Q: What does ML-r2SCAN + SOC give for CuYSrSe2S [#63]?
A: The r2SCAN gap with the coupling is 1.34 eV.

Q: What does ML-r2SCAN + SOC give for C12F12ZnO6 [C2/c]?
A: The r2SCAN gap with the coupling is 3.59 eV.

Q: What does ML-r2SCAN + SOC give for Lu2HgO4 [C2/m]?
A: The r2SCAN gap with the coupling is 2.48 eV.

Q: What does ML-r2SCAN + SOC give for Sr7TiV3SiRu3O26 [P-3]?
A: The r2SCAN gap with the coupling is 1.01 eV.

Task: estimate the ML-r2SCAN + SOC result for ordered K0.5Na1.5SeO3 [#147].
Answer: r2SCAN gap with the coupling 4.67 eV

Q: What does ML-r2SCAN + SOC give for AlBe2PN4 [#82]?
A: The r2SCAN gap with the coupling is 4.25 eV.

Task: estimate the ML-r2SCAN + SOC result for SnCs4GeAsP4 [#9].
Answer: r2SCAN gap with the coupling 1.22 eV

Q: What does ML-r2SCAN + SOC give for W3ZrTl2O12 [#166]?
A: The r2SCAN gap with the coupling is 3.01 eV.

Q: What does ML-r2SCAN + SOC give for Ag7Ni7GaP14S44 [#148]?
A: The r2SCAN gap with the coupling is 1.17 eV.

Task: estimate the ML-r2SCAN + SOC result for F8H13Os2ScO [P21].
Answer: r2SCAN gap with the coupling 2.44 eV

Q: What does ML-r2SCAN + SOC give for Si26H26P2O4 [#1]?
A: The r2SCAN gap with the coupling is 2.41 eV.

Q: What does ML-r2SCAN + SOC give for S14H14N4 [#2]?
A: The r2SCAN gap with the coupling is 2.52 eV.

Q: What does ML-r2SCAN + SOC give for Ra3P14 [#14]?
A: The r2SCAN gap with the coupling is 2.00 eV.

Task: estimate the ML-r2SCAN + SOC result for SrSeO4 [P21/c].
Answer: r2SCAN gap with the coupling 4.75 eV

Q: What does ML-r2SCAN + SOC give for CsTlGeS3 [P-1]?
A: The r2SCAN gap with the coupling is 2.29 eV.

Q: What does ML-r2SCAN + SOC give for CuNaK4O2Cl [#123]?
A: The r2SCAN gap with the coupling is 0.49 eV.

Task: estimate the ML-r2SCAN + SOC result for Sc4Ir3O12 [P-1].
Answer: r2SCAN gap with the coupling 0.23 eV

Task: estimate the ML-r2SCAN + SOC result for TiZr2O6 [#58].
Answer: r2SCAN gap with the coupling 3.49 eV

Q: What does ML-r2SCAN + SOC give for C2Ga2O7 [#227]?
A: The r2SCAN gap with the coupling is 4.23 eV.

Q: What does ML-r2SCAN + SOC give for MgCs2S2 [#72]?
A: The r2SCAN gap with the coupling is 3.44 eV.

Q: What does ML-r2SCAN + SOC give for C16H6F10Sb2 [#2]?
A: The r2SCAN gap with the coupling is 2.74 eV.

Task: estimate the ML-r2SCAN + SOC result for tristrontium tellurate [#148].
Answer: r2SCAN gap with the coupling 3.78 eV

Q: What does ML-r2SCAN + SOC give for BeMg3Se4 [#215]?
A: The r2SCAN gap with the coupling is 3.29 eV.

Q: What does ML-r2SCAN + SOC give for Ag2GeCl2F2 [#64]?
A: The r2SCAN gap with the coupling is 2.70 eV.

Task: estimate the ML-r2SCAN + SOC result for palladous sulfate [#15].
Answer: r2SCAN gap with the coupling 1.50 eV

Task: estimate the ML-r2SCAN + SOC result for Bi5CdGaO10 [#14].
Answer: r2SCAN gap with the coupling 2.41 eV

Q: What does ML-r2SCAN + SOC give for C8H13Cl2NO [P21]?
A: The r2SCAN gap with the coupling is 4.35 eV.

Q: What does ML-r2SCAN + SOC give for BaGe2Se5 [#227]?
A: The r2SCAN gap with the coupling is 1.64 eV.

Task: estimate the ML-r2SCAN + SOC result for TlFrF4 [#71].
Answer: r2SCAN gap with the coupling 3.04 eV

Task: estimate the ML-r2SCAN + SOC result for C18H15ClN4O2 [#2].
Answer: r2SCAN gap with the coupling 2.77 eV

Q: What does ML-r2SCAN + SOC give for TlK2Br5 [#62]?
A: The r2SCAN gap with the coupling is 1.54 eV.

Q: What does ML-r2SCAN + SOC give for IrHSe2 [#160]?
A: The r2SCAN gap with the coupling is 1.26 eV.